Surrogate-model predictions

At the ML-r2SCAN level, Ta interstitial, q = +4 in hexagonal La2O3 shows a migration barrier of 1.87 eV. At the ML-r2SCAN level, the -1 state of the N interstitial in SiC (3C) shows a migration barrier of 2.29 eV. At the ML-estimated r2SCAN level, Be on Ca moving with a neighbouring V_Ca in the -2 charge state in CaF2 [Fm-3m] (fluorite-type) shows an energy barrier for diffusion (excluding formation) of 1.49 eV. At the ML-r2SCAN level, Ba substituting In and migrating via a In vacancy carrying total charge -4 in InP (zinc-blende) shows a migration barrier of 2.2 eV. According to ML-r2SCAN, K on Mg moving with a neighbouring V_Mg [-3] in MgO [Fm-3m] (rock-salt) has a kinetic barrier to long-range diffusion of 2.36 eV. According to ML-r2SCAN, interstitially diffusing Br in charge state +3 in LaAlO3 (rhombohedral) has a rate-limiting migration barrier of 1.95 eV. According to ML-r2SCAN, interstitial palladium diffusion in SnO2 [P42/mnm] (rutile, charge +3) has a migration energy of 0.97 eV. According to ML-r2SCAN, Au(i) in the +1 charge state in GaSb (zinc-blende) has an activation energy for migration of 0.32 eV. At the ML-HSE06 level, the Li_Al-V_Al pair in charge state -5 in Al2O3 [R-3c] (corundum) shows a rate-limiting migration barrier of 2.16 eV. At the ML-r2SCAN level, the -6 state of Be on Hf moving with a neighbouring V_Hf in HfO2 [P21/c] (monoclinic) shows a long-range migration barrier of 1.82 eV. According to surrogate r2SCAN, mobile interstitial Co with charge +3 in GeO2 (rutile) has a long-range migration barrier of 2.05 eV. According to surrogate HSE06, the interstitial Pd atom in the +2 charge state in BN [P63/mmc] (hexagonal) has a long-range migration barrier of 0.45 eV. At the surrogate r2SCAN level, interstitial Mn diffusion in ZnTe [F-43m] (zinc-blende, charge +2) shows a kinetic barrier to long-range diffusion of 0.62 eV. At the estimated r2SCAN level, migration of interstitial Mo in AlAs [F-43m] (zinc-blende, charge +2) shows a kinetic barrier to long-range diffusion of 1.5 eV. At the estimated r2SCAN level, N(O) diffusing via V(O) in charge state 0 in wurtzite BeO shows an activation energy for migration of 3.86 eV. At the surrogate r2SCAN level, interstitial Ti diffusion in Si [Fd-3m] (diamond-cubic, charge -1) shows a migration enthalpy of 1.73 eV. According to ML-estimated r2SCAN, migration of interstitial antimony in BAs [F-43m] (zinc-blende, charge -1) has an energy barrier for diffusion (excluding formation) of 1.53 eV. According to ML-r2SCAN, interstitial Fe with charge 0 in Sc2O3 [Ia-3] (bixbyite) has an activation energy for migration of 0.94 eV. According to estimated r2SCAN, the Zr_Cd-V_Cd pair carrying total charge 0 in zinc-blende CdTe has a kinetic barrier to long-range diffusion of 1.26 eV. At the ML-HSE06 level, Mo_i^+1 in Y3Al5O12 [Ia-3d] (garnet) shows a migration enthalpy of 1.04 eV. According to ML-estimated r2SCAN, Fe_i [+1] in InGaZnO4 [P2/m] (ordered crystalline) has a migration barrier of 0.44 eV. At the ML-estimated r2SCAN level, interstitial iron diffusion in LiTaO3 [R3c] (rhombohedral, charge +1) shows a kinetic barrier to long-range diffusion of 0.99 eV. According to ML-r2SCAN, Mo interstitial [+1] in Cu2O (cuprite) has an energy barrier for diffusion (excluding formation) of 0.74 eV. According to ML-predicted r2SCAN, the +5 state of the interstitial Bi atom in ZrO2 (monoclinic) has a diffusion barrier of 2.29 eV. At the ML-HSE06 level, mobile interstitial Sn [+2] in ZnSe (zinc-blende) shows a rate-limiting migration barrier of 1 eV. According to ML-estimated r2SCAN, diffusing Lu interstitials in the +3 charge state in WSe2 (bulk 2H) has a rate-limiting migration barrier of 1.61 eV. At the ML-predicted r2SCAN level, vacancy-assisted In on Ta sites (with V_Ta) in rock-salt TaC shows a migration barrier of 5.06 eV. At the ML-estimated r2SCAN level, Mo migration by the interstitial mechanism in TiO2 [P42/mnm] (rutile, charge +4) shows an energy barrier for diffusion (excluding formation) of 1.53 eV. According to surrogate r2SCAN, migration of interstitial Ge in WS2 [P63/mmc] (bulk 2H, charge +1) has a rate-limiting migration barrier of 1.03 eV. According to ML-r2SCAN, Ru_C–V_C pair carrying total charge 0 in C (diamond-cubic) has a long-range migration barrier of 8.21 eV. At the ML-predicted r2SCAN level, Ni migration by the vacancy mechanism in ZnS [F-43m] (zinc-blende, on Zn's site, paired with a vacancy of Zn, charge 0) shows a long-range migration barrier of 1.5 eV. According to surrogate r2SCAN, Se interstitial carrying total charge 0 in GaN [P63mc] (wurtzite) has a rate-limiting migration barrier of 1.24 eV.